Estimated by a model fitted to DFT

ML-predicted hybrid DFT (HSE06) gives As migration by the interstitial mechanism in ZrO2 (P21/c) (monoclinic, charge +1) a migration barrier of 2.53 eV.

surrogate hybrid DFT (HSE06) predicts that a C–Na defect pair (C_N–Na_i) in AlN has an E_bind (EF at the VBM, positive if bound) of -1.13 eV.

ML-estimated hybrid DFT (HSE06) gives a Be–Cu defect pair (Be_Si–Cu_i) in alpha-quartz SiO2 (P3221, #154) an E_bind ((Be_Si-Cu_i) (q = +1) formed from Be_Si (q = 0) + Cu_i (q = +1), positive if bound) of 3.18 eV.

ML-hybrid DFT (HSE06) predicts that W hopping between interstitial positions in β-Ga2O3 (C2/m, #12) (q=+4) has a migration barrier of 1.44 eV.

estimated hybrid DFT (HSE06) gives a Cu–O defect pair (Cu_Ga–O_i) in GaAs an E_bind ((Cu_Ga-O_i) (q = 0) formed from Cu_Ga (q = 0) + O_i (q = 0), positive if bound) of 0.25 eV.

surrogate hybrid DFT (HSE06) gives Cd on Hf's site next to S on O's site in monoclinic HfO2 (P21/c) an E_bind (Fermi level at the host's own trapped hole's level, positive if bound) of 1.76 eV.

surrogate hybrid DFT (HSE06) gives Lu on Ga's site next to Mn on Ga's site in wurtzite GaN (P63mc) an E_bind ((Lu_Ga-Mn_Ga) (q = -1) formed from Lu_Ga (q = 0) + Mn_Ga (q = -1), positive if bound) of 0.09 eV.

estimated hybrid DFT (HSE06) gives a Li–N defect pair (Li_Al–N_i) in alpha-Al2O3 an E_bind (neutral defects, positive if bound) of 4.46 eV.

ML-predicted hybrid DFT (HSE06) predicts that a Be–Ti defect pair (Be_B–Ti_B) in BN (F-43m, #216) has an E_bind (neutral defects, positive if bound) of 4.7 eV.

estimated hybrid DFT (HSE06) predicts that a B–vacancy defect pair (B_Si–V_Si) in zircon-type ZrSiO4 has an E_bind (neutral defects, positive if bound) of 0.9 eV.

estimated hybrid DFT (HSE06) predicts that a La–Zn defect pair (La_Si–Zn_Si) in Si (remark: shallow levels aren't counted) has a trap level Et − Ev (-/0) of 0.72 eV.

ML-predicted hybrid DFT (HSE06) gives Zn on the Si site next to vanadium in an interstitial position in beta-Si3N4 an E_bind (neutral defects, positive if bound) of 7.02 eV.

surrogate hybrid DFT (HSE06) predicts that an Y–vacancy defect pair (Y_Zr–V_Zr) in ZrHfO4 (Pc, #7) (an ordered alloy) (remark: shallow levels aren't counted) has a trap level Et − Ev (2-/-) of 1.81 eV.

ML-predicted hybrid DFT (HSE06) predicts that Sn on the W site next to vanadium in an interstitial position in 2H-WS2 (P63/mmc, #194) has an E_bind (EF at the CBM, positive if bound) of 1.03 eV.

ML-hybrid DFT (HSE06) predicts that a Zn–H defect pair (Zn_C–H_i) in 4H-SiC (remark: shallow levels aren't counted) has a trap level Et − Ev (-/0) of 1.2 eV.

ML-hybrid DFT (HSE06) predicts that a Fe–S defect pair (Fe_Ge–S_Ge) in Ge (remark: shallow levels aren't counted) has a trap level Et − Ev (+/2+) of 0.19 eV.